{"formula": "AgYAl2O4", "sg": "P-6m2", "case": "O vacancy", "xc": "ML-DD-RSH-CAM", "remark": "further charges may be stable", "trap level Et − Ev (+/0) [eV]": 1.0}
{"formula": "orthorhombic TlDy3O6", "sg": "Cmmm", "xc": "ML-HSE", "remark": "4f levels left out", "predicted band-gap energy [eV]": 3.1}